## amorphous Si84Al16 oxynitride with 43% N
ML-r2SCAN+rVV10 results
remark: a learned potential made the glass
mean coordination of the cations: 4.02

## CsGd3F9 (P6/mmm)
ML-r2SCAN+U results
absorptive part of the interband relative permittivity at 0.5 eV: 0.46